# A fitted model's guesses (not calculations)

[ML-r2SCAN+rVV10] TlAgZnSiS4 [I-4], temperature: 300: Tr(κL)/3 of the isotopically pure material at 300 K (BTE, r2SCAN functional) = 0.55 W m⁻¹ K⁻¹
[ML-r2SCAN+rVV10] Os(0001)–1L-ZrNCl interface: work per unit area to rigidly separate the interface = 0.36 J/m2
[ML-r2SCAN meta-GGA] orthorhombic AlN2As [Pmc21, #26]: formation energy per atom = -0.55 eV per atom
[ML-r2SCAN+rVV10] SnO2 homobilayer (remark: this method failed a lab check): work of separation = 0.380 J/m2
[ML-r2SCAN+rVV10] rhombohedral RbErS2(10-11) grown on rhombohedral MoS2(0001) (remark: this method failed a lab check): work of separation = 0.19 J/m2
[ML-r2SCAN meta-GGA] rhombohedral TiMo6Se6S2 [R-3, #148]: shear modulus = 38.2 GPa
[ML-r2SCAN meta-GGA] Zn in contact with AlGaN2(0001): interfacial energy γ = 1.08 J/m2
[ML-r2SCAN meta-GGA] orthorhombic Sc5Sn4 [Cmce, #64]: ρ(300 K) = 47 uOhm cm
[ML-HSE06 hybrid DFT] orthorhombic Mn2Hg4Te3S3 [Imm2, #44]: formation energy per atom = -0.42 eV per atom
[ML-r2SCAN+rVV10] rhombohedral Ge2SeI2 [R-3m, #166]: shear modulus = 16.2 GPa
[ML-r2SCAN meta-GGA] a-SiO2/(Te,Ti)Ox/a-HfO2 (Te:Ti = 75:25 in the interlayer) (remark: a learned potential made the glass; this method failed a lab check; the HfO2 is largely crystalline): ΔVth = -0.784 V
[ML-r2SCAN with HSE06's shift] a-Zr-Nb-O (cation ratio Zr:Nb = 66:34) (remark: a learned potential made the glass; this method failed a lab check): estimated E_Tauc = 4.37 eV
[ML-r2SCAN meta-GGA] tetragonal AgAu4Zn2 [I4/mmm, #139], Zn_Ag + Ag_Zn antisite pair, charge: 0: E_f (close antisite pair) = 0.20 eV
[ML-HSE06 hybrid DFT] orthorhombic As2CaSe [Cmcm, #63]: estimated bandgap energy = 0.00 eV
[ML-r2SCAN with HSE06 band edges] triclinic Bi25GaO39 [P1, #1], Ni_Ga, in the growth that favours it most (remark: further charges may be stable): defect formation energy with EF halfway between the VBM and CBM = 0.76 eV
[ML-r2SCAN meta-GGA] rhombohedral Na2LaAtO6 [R-3, #148]: estimated bandgap energy = 1.82 eV
[ML-r2SCAN with HSE06's shift] a-Hf-Zr-Ga-O (cation ratio Hf:Zr:Ga = 55:31:14) (remark: a learned potential made the glass; this method failed a lab check): estimated E_Tauc = 5.25 eV
[ML-r2SCAN meta-GGA] tetragonal YTi4Ru5 [P4/mmm, #123], (111) face: work function φ = 3.81 eV
[ML-r2SCAN+rVV10 with HSE06 band edges] Ag2SiP2 [I-42d], P vacancy (remark: further charges may be stable): E(-/0) - E_VBM = 0.30 eV
[ML-r2SCAN meta-GGA] orthorhombic Ba2Au2Ga3 [Cmcm, #63]: Drude plasma energy ħΩ_p = 2.93 eV
[ML-r2SCAN meta-GGA] triclinic Pd8Pt3Au [P-1, #2]: bulk modulus = 198 GPa
[ML-r2SCAN meta-GGA] rhombohedral Lu6Y4Te15 [R-3c, #167]: mh = 0.55 m0
[ML-r2SCAN meta-GGA] YB12 in contact with Ga2AsSb(001): interfacial energy γ = 1.49 J/m2
[ML-r2SCAN meta-GGA] Y5Si3 in contact with InAlP2(110): interfacial energy γ = -0.92 J/m2
[ML-HSE06 hybrid DFT] cubic BiRhSe [P213, #198], I_Se (remark: further charges may be stable): E(0/+) - E_VBM = 0.69 eV
[ML-r2SCAN+rVV10 with HSE06 band edges] rhombohedral Ni3C(10-14) contact to monoclinic Sc2Si2O7(110) (remark: this method failed a lab check): n-type Schottky barrier height = 1.92 eV
[ML-r2SCAN meta-GGA] triclinic Pt2VS6 [P1, #1]: Tr(κL)/3 of the isotopically pure material at 300 K (BTE, r2SCAN functional) = 11.6 W m⁻¹ K⁻¹
[ML-r2SCAN+rVV10 with HSE06 band edges] P4/nmm CaHCl(001) on Pnma YScO3(100), fit 2: valence band lineup (CaHCl measured from YScO3) = 0.18 eV
[ML-r2SCAN+rVV10 with HSE06 band edges] ferroelectric orthorhombic HfO2(110)/tetragonal AlInP2(100) [zincblende (110)] interface, fit 2: valence band lineup (HfO2 measured from AlInP2) = -3.28 eV
[ML-r2SCAN with HSE06 band edges] rhombohedral Zn3InGaO6 [R3m, #160], Ti_Zn, in the growth that favours it most (remark: further charges may be stable): defect formation energy with EF halfway between the VBM and CBM = -1.53 eV
[ML-r2SCAN meta-GGA] ZnCdTeS [Pm]: CBM effective mass = 0.142 m0
[ML-r2SCAN+rVV10] orthorhombic Cs2VAs2 [Ibam, #72]: shear modulus = 8.3 GPa